## RhAs in contact with 3C-SiC(110)
ML-r2SCAN with HSE06 band edges results
remark: this method failed a lab check
φ_Bn: 0.66 eV

## Sc₂TeSe₂ (I4/mmm), scandium vacancy (Va_Sc) diffusion, ion charge: 3, path: the easiest
ML-r2SCAN+rVV10 on a learned potential's paths results
diffusion energy barrier: 1.18 eV

## Mo(110)/C(110) (diamond type) stack
ML-r2SCAN+rVV10 with HSE06 band edges results
φ_Bn: 4.14 eV

## Ba2LiLa4FeH3 (Pm-3m), (210) surface
ML-r²SCAN results
surface energy: 0.59 J m⁻²

## Ca₄Bi₂IBr (P6̄c2)
ML-r2SCAN+rVV10 results
compression modulus: 29.6 GPa

## Ba₇CrHg₁₄P₁₁ (Pnma)
ML-r2SCAN, from the Fermi surface results
mean plasma energy ħω_p: 1.07 eV

## Ge₀.₁₅₆₂₅Si₀.₈₄₃₇₅/Zn₀.₈₁₂₅Cd₀.₁₈₇₅S₀.₂₅Se₀.₇₅ interface (substrate: Zn₀.₇₅Cd₀.₂₅Se(001))
ML-HSE06 with spin–orbit coupling results
remark: this method failed a lab check
VBO (first layer − the second layer): 0.97 eV

## Sr2CoWO6 (P-1), neutral Co vacancy, Co-rich
ML-r2SCAN+U results
energy of formation: 3.51 eV

## LaZr2Si2 (I4/mmm)
ML-r²SCAN results
predicted band gap: 0.00 eV

## VPd₉Zn₂ (P4/mmm), (102) face
ML-r²SCAN results
work function: 4.71 eV

## PbSn₂F₆ (C2/c)
ML-r2SCAN+U results
hole mass: 2.42 m_e

## BaY₂Sc₂O₇ (P4₂/mnm)
ML-r²SCAN results
remark: without LO-TO splitting
highest Γ-point phonon frequency: 721 cm-1